{"compound": "rhombohedral Hf3S5", "space_group": "R3m, No. 160", "method": "ML-HSE06+D3", "estimated band gap [eV]": 0.00}
{"compound": "Sr9Mn4Co2RuO24", "space_group": "P222", "method": "ML-HSE06 hybrid DFT", "estimated band gap [eV]": 0.90}